All results below come from a machine-learned surrogate that estimates what the named method would give; none is a calculation or measurement. Some random noise has been added.

Modelling a single Al interstitial at the buried interface of GdSi2-covered Ge(001) (remark: an idealized interface) with estimated r2SCAN, one finds that the bulk-to-interface transfer energy (dopant energy at the best interface site minus that in the semiconductor) is -2.7 eV.
We consider interstitial Ni directly beside H on the N sublattice in bulk hexagonal BN, for which the estimated HSE06 binding energy (drop in energy from two distant neutral defects to one neutral pair) is about 5.6 eV.
Estimated r2SCAN segregation energy (minimum dopant energy over interface sites minus its energy within the semiconductor) for interstitial Al at the interface between ScRu and Ge(001) (remark: an idealized interface): -2.5 eV.
What does estimated HSE06 give for the neutral-pair binding energy of the P-on-C substitution adjacent to Fe occupying one Si site in 3C-SiC? 2.84 eV.
According to estimated r2SCAN, the solute segregation energy (energy with the dopant at its preferred interface site less that with it in the semiconductor) for one Na atom in an interstitial position where TiAl3 meets Si(111) (remark: an idealized interface) equals -2.2 eV.
Note that the estimated HSE06 neutral-state binding energy for a complex of one Nb atom in an interstitial position and C at a site normally held by Zn at nearest-neighbour separation in ZnO (P63mc) is 4.43 eV.
